{"compound": "amorphous Al0.6Ba0.4O1.3 on monolayer MoTe2", "method": "ML-r2SCAN with hybrid band edges", "remark": "a learned potential made the glass; this method failed a lab check", "conduction-band offset (Al₀.₆Ba₀.₄O₁.₃ minus MoTe₂) [eV]": 2.70}